Ba4Zr3O10 (I4/mmm), C on O's site by ML-HSE06 (remark: further charges may be stable) => charge-state transition level (+/0) referenced to the VBM 2.7 eV
MnAsO4 (C2/m), Cr on As's site by ML-HSE06 (remark: further charges may be stable) => charge-state transition level (+/0) referenced to the VBM 0.4 eV
MgAl2SiSb4 (I-42m), Al on Mg's site by ML-HSE06 (remark: further charges may be stable) => charge-state transition level (+/0) referenced to the VBM 1.4 eV
SnMg2SiP4 (No. 82), O on the P site (OP) by ML-HSE06 (remark: further charges may be stable) => charge-state transition level (+/0) referenced to the VBM 1.0 eV
ZnGeO3 (No. 166), Ge interstitial (Ge_i) by ML-r2SCAN with HSE06 band edges (remark: further charges may be stable) => charge-state transition level (+/0) referenced to the VBM 3.9 eV
Sr7GeN6 (Pbcn), Co on N's site by ML-r2SCAN with HSE06 band edges (remark: further charges may be stable) => charge-state transition level (+/0) referenced to the VBM 1.4 eV
PbNa2S2 (No. 15), F on the S site (FS) by ML-r2SCAN+rVV10 with HSE06 band edges (remark: further charges may be stable) => charge-state transition level (+/0) referenced to the VBM 1.7 eV
Gd2O3 (No. 114), Zr on the Gd site (ZrGd) by ML-HSE06 (remark: further charges may be stable) => charge-state transition level (+/0) referenced to the VBM 4.6 eV
HfTl2Se3 (No. 11), Cl on the Se site (ClSe) by ML-HSE06 (remark: further charges may be stable) => charge-state transition level (+/0) referenced to the VBM 1.0 eV
LiTaF6 (R-3), S on F's site by ML-DD-RSH-CAM (remark: further charges may be stable) => charge-state transition level (+/0) referenced to the VBM 6.5 eV
HfO2 (No. 14), Si on the Hf site (SiHf) by ML-r²SCAN (remark: further charges may be stable) => charge-state transition level (+/0) referenced to the VBM 0.7 eV
Zn3Hg2S5 (No. 44), Zn vacancy (VZn) by ML-r2SCAN with HSE06 band edges (remark: further charges may be stable) => charge-state transition level (+/0) referenced to the VBM 0.4 eV